Estimates from a network trained on simulations for known or invented materials (not calculations)

ML-r²SCAN run on InPd2Bi5 in I4/mcm finished: cohesive energy of the solid = 2.91 eV atom⁻¹
ML-r²SCAN run on AlPd14Sc in P4/mmm finished: cohesive energy of the solid = 4.45 eV atom⁻¹
ML-r²SCAN run on PtSi2S4 in Cm finished: cohesive energy of the solid = 4.47 eV atom⁻¹
ML-r²SCAN run on YGeTcB2 in I-4m2 finished: cohesive energy of the solid = 5.83 eV atom⁻¹
ML-r²SCAN run on Ga5Ta3 in Cmcm finished: cohesive energy of the solid = 4.96 eV atom⁻¹
ML-r²SCAN+rVV10 run on AuScSe2 in P-42_1m finished: cohesive energy of the solid = 4.48 eV atom⁻¹
ML-r²SCAN run on Cu2Sr6N in Fm-3m finished: cohesive energy of the solid = 2.74 eV atom⁻¹
ML-r²SCAN run on ZnCaOTe in P6_3mc finished: cohesive energy of the solid = 3.98 eV atom⁻¹
ML-r²SCAN run on SnCuAsSe3 in P2_1/m finished: cohesive energy of the solid = 3.14 eV atom⁻¹
ML-r²SCAN run on CoRh2 in P-62m finished: cohesive energy of the solid = 5.12 eV atom⁻¹
ML-r²SCAN run on Ag4KSbAsPS8 in P1 finished: cohesive energy of the solid = 3.16 eV atom⁻¹
ML-r²SCAN+rVV10 run on Bi3Cu2Ag in R3m finished: cohesive energy of the solid = 3.02 eV atom⁻¹
ML-r²SCAN run on Sn9Cu2Zr3 in Immm finished: cohesive energy of the solid = 3.96 eV atom⁻¹
ML-r²SCAN+rVV10 run on Li5Si13Sn18C10 in P-1 finished: cohesive energy of the solid = 4.70 eV atom⁻¹
ML-r²SCAN run on Sr6TeSe8 in Fm-3m finished: cohesive energy of the solid = 4.12 eV atom⁻¹
ML-r²SCAN run on SbAsO4 in Pmn2_1 finished: cohesive energy of the solid = 4.13 eV atom⁻¹
ML-r²SCAN run on CaPd6Sr2 in P-3m1 finished: cohesive energy of the solid = 3.99 eV atom⁻¹
ML-r²SCAN run on GaTl3O6 in Cm finished: cohesive energy of the solid = 3.69 eV atom⁻¹
ML-r²SCAN run on Co2AlCu8 in Immm finished: cohesive energy of the solid = 3.99 eV atom⁻¹
ML-r²SCAN run on Mo3Se5S in Cmc2_1 finished: cohesive energy of the solid = 4.42 eV atom⁻¹
ML-r²SCAN+rVV10 run on SnAlAg3O5 in I4mm finished: cohesive energy of the solid = 4.45 eV atom⁻¹
ML-r²SCAN run on Sc2Ru3Ge2Si3 in P4/mnc finished: cohesive energy of the solid = 5.64 eV atom⁻¹
ML-r²SCAN+rVV10 run on In22NiCO32 in P4mm finished: cohesive energy of the solid = 4.62 eV atom⁻¹
ML-r²SCAN run on Hf15RuC8 in Imm2 finished: cohesive energy of the solid = 7.53 eV atom⁻¹